Estimates for ideal, clean interfaces

With ML-r2SCAN+rVV10, we obtain for P4/nmm PaAs2(001) on R-3m RbTmS2(10-11) (remark: this method failed a lab check: work of separation) a work of separation of 0.54 J/m2.

Calculations on the HgIn(11-20)/Ni(111) interface with ML-r2SCAN+rVV10 yield a work of separation of 2.45 J/m2.